Estimates for ideal, clean interfaces

We ran surrogate r2SCAN+rVV10 on cubic Ag (100) on hexagonal Lu (10-11) and found that its work of separation is 2.71 J/m².

When Sb(0001) on TiSi-ended Ti5Si3(10−11) (Mn5Si3 structure) is calculated with surrogate r2SCAN+rVV10 (remark: this method has passed no lab check, and failed one on pairs that react), the work of separation is 1.55 J/m².

We ran surrogate r2SCAN+rVV10 on Pm-3m ScRh3(100) on P6222 NbSi2(10-10) and found that its work of separation is 5.35 J/m².

We ran surrogate r2SCAN+rVV10 on TiO2 (100) (P42/mnm) on orthorhombic BeSiN2 (010) and found that its work of separation is 1.34 J/m².

When Pm-3m ScAl3(110) on R-3 Mo3Te4(01-12) is calculated with surrogate r2SCAN+rVV10, the work of separation is 1.28 J/m².

We ran surrogate r2SCAN+rVV10 on trigonal La2O2Se (01-11) on tetragonal Th2N2Te (102) and found that its work of separation is 0.78 J/m².

We ran surrogate r2SCAN+rVV10 on orthorhombic CrB4 (100) on hexagonal BaNiO3 (10-10) (remark: this method failed a lab check: work of separation) and found that its work of separation is 2.99 J/m².

When orthorhombic BaAg2 (011) on hexagonal ThIr5 (0001) is calculated with surrogate r2SCAN+rVV10, the work of separation is 2.81 J/m².

We ran surrogate r2SCAN+rVV10 on cubic Ni3Si (110) on monoclinic MoTe2 (001) and found that its work of separation is 1.84 J/m².

We ran surrogate r2SCAN+rVV10 on tetragonal Nb3B2 (100) on cubic SrMg (110) and found that its work of separation is 2.04 J/m².

When hexagonal CoSn (20-21) on cubic Ni (111) is calculated with surrogate r2SCAN+rVV10, the work of separation is 3.18 J/m².

When the baddeleyite-structured ZrO2 (111)/Rh (001) interface is calculated with surrogate r2SCAN+rVV10 (remark: this method failed a lab check: a work of adhesion's change between two substrates), the work of separation is 1.62 J/m².